Surrogate-model predictions

| Formula | Symmetry | System | Method | Result |
|---|---|---|---|---|
| 4H-SiC | - | Ga substituting for Si next to a Cr interstitial | estimated HSE06 | complex binding energy for total charge -1 0.21 eV |
| silicon | - | first-neighbour pair formed by the Mn_i defect and Mg substituting for Si | surrogate HSE06 | binding energy (positive if they attract) (Mg_Si(-2) + Mn_i(+1) → Mg_Si–Mn_i(-1)) 1.53 eV |
| θ-Al2O3 | - | As on Al's site next to La on Al's site | surrogate HSE06 | neutral-state association energy 0.31 eV |
| alpha-quartz SiO2 | P3221 | Cu_Si-Mg_Si complex | ML-estimated HSE06 | reaction energy gain for Cu_Si(0) + Mg_Si(0) → Cu_Si–Mg_Si(0) 2.82 eV |
| β-Ga2O3 | - | single F interstitial adjacent to a single N atom replacing O | estimated HSE06 | equilibrium binding energy at the conduction band's bottom -0.31 eV |
| α-GaN | - | nearest-neighbor pair of a copper interstitial and interstitial beryllium | estimated HSE06 | pair binding energy at total charge +1 1.92 eV |
| InGaZnO4 | P2/m | Fe_i interstitial beside Si in place of one In atom, an ordered alloy | ML-estimated HSE06 | binding energy, neutral complex from neutral partners 0.43 eV |
| CuAu-I ordered InGaAs2 | P-4m2 | Ca replacing an In atom paired with a V_In vacancy, an ordered alloy | estimated HSE06 | binding energy (positive if they attract) (Fermi level at mid-gap) 0.21 eV |
| zinc-blende GaP | F-43m | Lu occupying one Ga site and the F interstitial on neighbouring sites | surrogate HSE06 | binding energy with the Fermi level at mid-gap 0.51 eV |
| cubic BN | - | Ga_B-Y_B complex | ML-estimated HSE06 | binding energy of the 0 complex -0.17 eV |
| monoclinic HfO2 | - | first-neighbour pair formed by a single Te atom replacing O and the Fe_i defect | surrogate HSE06 | binding energy (positive if they attract) (between neutral defects) 0.6 eV |
| wurtzite ZnO | - | boron replacing a zinc atom next to a cobalt atom at an interstitial site | ML-predicted HSE06 | binding energy (positive if they attract) (Fermi level at the conduction band's bottom) -0.03 eV |
| zinc-blende GaAs | F-43m | complex of the Mn_Ga substitutional defect and one Hf atom in place of a host Ga atom at nearest-neighbour separation | ML-predicted HSE06 | charge-neutral pair binding energy 1.4 eV |
| bixbyite In2O3 | Ia-3 | Cu_In-Re_In pair | estimated HSE06 | complex binding energy for total charge +2 2.52 eV |
| cubic Sc2O3 | Ia-3 | P on O's site next to a vacancy of O | ML-estimated HSE06 | binding energy (Fermi level at mid-gap) 1.52 eV |
| molybdenite (MoS2) | P63/mmc | O-on-S substitution as a nearest neighbour of Ba at a site normally held by Mo | ML-estimated HSE06 | energy released by the reaction Ba_Mo(-1) + O_S(0) → Ba_Mo–O_S(-1) 1.17 eV |